Estimates for ideal, clean interfaces

{"compound": "Ni2Ge(101)/PbI2(0001) interface", "method": "ML-predicted r²SCAN+rVV10", "remark": "this method failed a lab check: work of separation", "work of separation [J/m²]": 0.45}
{"compound": "Th(100)/KTbS2(10-14) interface", "method": "ML-predicted r²SCAN+rVV10", "remark": "this method failed a lab check: work of separation", "work of separation [J/m²]": 1.37}
{"compound": "fcc Co(100)/Li3P(10-10) interface", "method": "ML-predicted r²SCAN+rVV10", "remark": "this method failed a lab check: work of separation", "work of separation [J/m²]": 1.82}
{"compound": "AlTi4N3(0001)/InNbO4(010) interface", "method": "ML-predicted r²SCAN+rVV10", "remark": "this method failed a lab check: work of separation", "work of separation [J/m²]": 3.59}
{"compound": "CuAl2(110)/Y5Ge3(10-10) interface", "method": "ML-predicted r²SCAN+rVV10", "work of separation [J/m²]": 2.39}
{"compound": "cubic TaN(100)/Ba3In2O6(001) interface", "method": "ML-predicted r²SCAN+rVV10", "remark": "this method failed a lab check: work of separation", "work of separation [J/m²]": 1.38}
{"compound": "P4/nmm LaOBr(001) on Pbcm PbO(100)", "method": "ML-predicted r²SCAN+rVV10", "work of separation [J/m²]": 0.23}
{"compound": "R-3m RbLuS2(10-14) on I4/mmm Bi2O2Se(103)", "method": "ML-predicted r²SCAN+rVV10", "work of separation [J/m²]": 0.94}
{"compound": "Hf(10-11)/SrTl(110) interface", "method": "ML-predicted r²SCAN+rVV10", "work of separation [J/m²]": 2.12}
{"compound": "TiAl(101)–Mo2N(100) interface", "method": "ML-predicted r²SCAN+rVV10", "remark": "this method has passed no lab check, and failed one on pairs that react", "work of separation [J/m²]": 3.75}
{"compound": "Fe3C(110)/hexagonal NbN(10-10) interface", "method": "ML-predicted r²SCAN+rVV10", "work of separation [J/m²]": 2.86}
{"compound": "YGe(010)/YPO4(100) interface", "method": "ML-predicted r²SCAN+rVV10", "remark": "this method failed a lab check: work of separation", "work of separation [J/m²]": 0.97}
{"compound": "tetragonal YSi2(001)/CoB(210) interface", "method": "ML-predicted r²SCAN+rVV10", "work of separation [J/m²]": 3.11}
{"compound": "Ta4AlC3(0001)/InSb(111)A interface", "method": "ML-predicted r²SCAN+rVV10", "remark": "this method failed a lab check: work of separation", "work of separation [J/m²]": 2.76}
{"compound": "Nb2B3(010)/V(100) interface", "method": "ML-predicted r²SCAN+rVV10", "work of separation [J/m²]": 4.35}
{"compound": "Ni(111)–HfC(001) interface", "method": "ML-predicted r²SCAN+rVV10", "remark": "this method has passed no lab check, and failed one on pairs that react", "work of separation [J/m²]": 3.12}